| Compound | Space group | Functional | Ordinary refractive index at 589 nm |
|---|---|---|---|
| MoLa2CaO6 | R-3, No. 148 | ML-r²SCAN shifted to the HSE06 gap | 2.3 |
| Rb3Mg2H7 | I4/mmm | ML-r²SCAN shifted to the HSE06 gap | 1.8 |
| Cr2Ba2RbF11 | I4/mmm, No. 139 | ML-r²SCAN+U shifted to the HSE06 gap | 1.5 |
| BiZnFrBr6 | P312, No. 149 | ML-r²SCAN+rVV10 shifted to the HSE06 gap | 2.0 |
| LiBiS2 | R-3m | ML-r²SCAN shifted to the HSE06 gap+SOC | 4.1 |
| Li4OBr2 | I4/mmm | ML-r²SCAN shifted to the HSE06 gap | 1.8 |
| Sr3Fe4Sn2O13 | P63/mmc | ML-r²SCAN+U shifted to the HSE06 gap | 2.0 |
| V4I3Br9 | P63 | ML-r²SCAN+U+rVV10 shifted to the HSE06 gap | 2.4 |
| BiCaKF6 | P3, No. 143 | ML-r²SCAN+U shifted to the HSE06 gap | 1.7 |
| CuCsF6 | R-3, No. 148 | ML-r²SCAN shifted to the HSE06 gap | 1.9 |
| CaCsCl2Br | P4/mmm, No. 123 | ML-r²SCAN+rVV10 shifted to the HSE06 gap | 1.7 |
| Fr3SmSb2O6 | P-3m1 | ML-r²SCAN shifted to the HSE06 gap | 2.0 |